Learned estimates of DFT results for known or invented materials (not first-principles results)

ML-DFT (r2SCAN) predicts that a (010)-oriented Ga2Te3 surface [C222_1] has a surface energy γ of 0.30 J m⁻².
ML-r2SCAN+rVV10 gives NaC6O2Br4 [P2_1/c] an effective mass of electrons of 4.0 m_0.
ML-DFT (r2SCAN) predicts that Sc2Rh6B [Fm-3m] has a rigidity modulus of 101 GPa.
ML-r2SCAN with hybrid band edges gives amorphous Al0.9Ba0.1O1.05N0.26 on top of ML MoSe2 (remark: a learned potential made the glass; this method failed a lab check) a ΔE_c (Al0.9Ba0.1O1.05N0.26 relative to MoSe2) of 2.07 eV.
ML-r2SCAN+rVV10 with HSE06 band edges predicts that the Ir (111)/Y2O3 (110) interface has an n-type Schottky barrier height of 2.86 eV.
ML-DFT (r2SCAN) gives Gd2MnFe2B4 [P-1] a rigidity modulus of 86 GPa.
ML-r2SCAN+rVV10 with HSE06 band edges gives P42/mnm SnO2(100) on F-43m InAs(110) a ΔE_v (SnO2 relative to InAs) of -2.82 eV.
ML-DFT (r2SCAN) predicts that a film of ScSi on InAlP2 (110) has a specific interface energy γ_i of -0.17 J m⁻².